Estimates for ideal, clean interfaces

film of β-W(100) on tetragonal PrOI(001) by ML-estimated r2SCAN+rVV10 (remark: this method failed a lab check: work of separation) => work of separation (WoS) 0.6 J/m²
film of hexagonal Tc(0001) on orthorhombic Gd3GaO6(110) by ML-estimated r2SCAN+rVV10 (remark: this method failed a lab check: work of separation) => work of separation (WoS) 1.6 J/m²
Cmcm ScGe(111) on P63/mmc Ta2GaC(0001) by ML-estimated r2SCAN+rVV10 => work of separation (WoS) 3.7 J/m²
Fm-3m Pt(110) on R-3m Al4C3(0001) by ML-estimated r2SCAN+rVV10 (remark: this method failed a lab check: work of separation) => work of separation (WoS) 2.9 J/m²